Output of a DFT surrogate for known or invented materials (not first-principles results)

Crystal  Symmetry  System  Method  Remark  Result
Al–Pb–Ti–O glass (19.9 at.% Al, 11.8 at.% Pb, 8.9 at.% Ti and 59.4 at.% O)  -  -  ML-r²SCAN+rVV10  a learned potential made the glass  formation energy -2.79 eV/atom
amorphous B0.5Ti0.5O0.91N0.39 on GaN  -  -  ML-r²SCAN with hybrid band edges  a learned potential made the glass; this method failed a lab check  electron barrier 1.08 eV
HgPbP₁₄  No. 62  Al_P defect, at the allowed chemical potentials that minimize its formation energy  ML-r²SCAN with HSE06 band edges  further charges may be stable  formation energy with Fermi level in mid gap 1.74 eV
ZnTe  F-43m  N on Te's site  ML-r²SCAN+rVV10 with HSE06 band edges  further charges may be stable  transition level above valence band (+1/0) 0.01 eV
BaMgAsF  No. 129  C_As defect  ML-HSE06  further charges may be stable  transition level above valence band (0/-1) 1.17 eV
Ti3Mn3NiPt2C6  I-4m2  -  ML-r2SCAN  -  formation energy -0.39 eV/atom
GeSiO₄  No. 5  Ga_Ge defect  ML-HSE06  further charges may be stable  transition level above valence band (0/-1) 1.57 eV
amorphous C74Zr20Ti6 oxide  -  -  ML-r²SCAN with HSE06's shift  a learned potential made the glass; this method failed a lab check  estimated Tauc gap 4.75 eV